ML-r²SCAN gives Ca₈Pd₃Pt₂ (Cmmm) a states at Fermi level of 0.299 per eV per atom.
ML-HSE gives ScPON₂ (P2₁) a predicted least direct gap of 4.43 eV.
ML-r²SCAN predicts that Ba₂CeSbO₆ (Fm3̄m) has a Young's modulus of 158 GPa.
ML-GGA-PBEsol predicts that CoHfIr2Ag2 (P63/mmc) has a states at Fermi level of 0.66 per eV per atom.
ML-r²SCAN predicts that YTa₄S₈ (P6₃/mmc) has an interband ε2 (3 eV) of 8.1.
ML-r²SCAN gives TiNb₂Pt (P4₂/mmc) a bulk over shear modulus of 2.01.
ML-r²SCAN gives Sc₈Zn₂Cu₂Ir₃Rh (P1̄) a universal anisotropy index of 0.273.
ML-r2SCAN+rVV10 with HSE06 band edges gives a substitutional chlorine impurity at the selenium site (Cl(Se)) in Si₂SeS₃ (Cm) (remark: further charges may be stable) a transition level below conduction band (0/-1) of 0.93 eV.